A machine-learned model estimated all of the following values to approximate the stated functional; they are not calculations or measurements. Some random noise has been added.

The surrogate r²SCAN result for the relaxed separation work of Ir (111) on TaN (001) (rock salt type) with 1.2e15 Cl atoms per square centimetre trapped beneath the film (remark: not checked against measurements) is 0.4 J m⁻².
The surrogate r2SCAN+rVV10 number for the relaxed film-substrate work of separation of a layer of Pt (001) on a substrate of HfO2 (-111) (baddeleyite type) with 13.0 atoms of S per square nanometre sandwiched between them (remark: this method failed a lab check: a work of adhesion's change between two substrates) is 0.5 J m⁻².
At the surrogate HSE level, the E_bind for neutral defects (energy released on pairing) for the Sb(P)–Be(In) complex in InP is 0.32 eV.
For the relaxed film-substrate work of separation for the interface between Au (111) and Co-terminated FeSi-type CoSi (111) containing 3.0e14 atoms/cm² of O (remark: this method has passed no lab check, and failed one on pairs that react), the surrogate r2SCAN+rVV10 value is about 1.92 J m⁻².
The surrogate r²SCAN functional places the segregation energy (minimum dopant energy over interface sites minus its energy within the semiconductor) for a single B atom replacing Si at the boundary between Si (001) and a film of Yb (fcc) (remark: an idealized interface) at -0.85 eV.
For the binding energy for the nearest-neighbour configuration of substitutional Na on the Mo site and one Au atom adsorbed on the sheet in 1L-MoS2 (remark: all defects neutral), the surrogate HSE value is about 1.4 eV.
Estimated relaxed interfacial work of separation for the W (110)/wurtzite-type ZnO (10-10) boundary decorated with 8.0 atoms of Al per square nanometre (remark: this method failed a lab check: a work of adhesion's change between two substrates) (surrogate r2SCAN+rVV10): 2.6 J m⁻².
